Properties predicted by machine learning (not first-principles results).

ML-r2SCAN+rVV10 gives HfB₁₂(100) (Fm3̄m)/HfC(100) (Fm3̄m) (remark: this method failed a lab check) a W_sep of 3.11 J/m^2. ML-r2SCAN+rVV10 predicts that Fm-3m TiN(100) on P63/mmc BN(0001) (remark: this method failed a lab check) has a W_sep of 0.46 J/m^2. ML-r2SCAN+rVV10 predicts that Sc₂O₃(100) (Ia3̄)/BaTe(100) (Fm3̄m) (remark: this method failed a lab check) has a W_sep of 0.98 J/m^2. ML-r2SCAN+rVV10 predicts that MnAl(101) (P4/mmm)/4H SiC(0001)A (remark: this method failed a lab check) has a W_sep of 3.65 J/m^2. ML-r2SCAN+rVV10 gives P63/mmc Ti(10-11) on Pm-3m CsPbCl3(100) (remark: this method failed a lab check) a W_sep of 2.02 J/m^2. ML-r2SCAN+rVV10 predicts that Mg₂NF(001) (I4₁/amd)/AgIn₅Se₈(001) (P4̄2m) (remark: this method failed a lab check) has a W_sep of 0.58 J/m^2. ML-r2SCAN+rVV10 predicts that PtSn(101̄1) (P6₃/mmc)/TiIr₃(110) (Pm3̄m) (remark: this method failed a lab check) has a W_sep of 4.05 J/m^2. ML-r2SCAN+rVV10 predicts that MgAu(110) (Pm3̄m)/AuSn(101̄0) (P6₃/mmc) (remark: this method failed a lab check) has a W_sep of 1.55 J/m^2. ML-r2SCAN+rVV10 gives P42/n Zr3Si(100) on I4/mcm CuAl2(110) (remark: this method failed a lab check) a W_sep of 3.26 J/m^2. ML-r2SCAN+rVV10 gives Pnma PdSi(011) on Imma Zn2SnO4(100) [spinel (110)] (remark: this method failed a lab check) a W_sep of 2.29 J/m^2. ML-r2SCAN+rVV10 predicts that Cu(111) (Fm3̄m)/Ba₃SnO(111) (Pm3̄m) (remark: this method failed a lab check) has a W_sep of 1.94 J/m^2. ML-r2SCAN+rVV10 gives Rb₂Te(110) (Fm3̄m)/Cu(111) (Fm3̄m), fit 3 (remark: this method failed a lab check) a W_sep of 0.94 J/m^2. ML-r2SCAN+rVV10 gives Zr(0001) (P6₃/mmc)/Co₂AlSi₂(0001) (P3̄m1), fit 3 (remark: this method failed a lab check) a W_sep of 4.04 J/m^2. ML-r2SCAN+rVV10 predicts that TaC(100) (Fm3̄m)/TaON(100) (P2₁/c) (remark: this method failed a lab check) has a W_sep of 1.60 J/m^2. ML-r2SCAN+rVV10 predicts that P-3m1 HfS2(0001) on P63/mmc Li3P(10-10) (remark: this method failed a lab check) has a W_sep of 0.49 J/m^2. ML-r2SCAN+rVV10 gives Li(111) (Im3̄m)/Ba₂ZrS₄(001) (I4/mmm) (remark: this method failed a lab check) a W_sep of 0.90 J/m^2.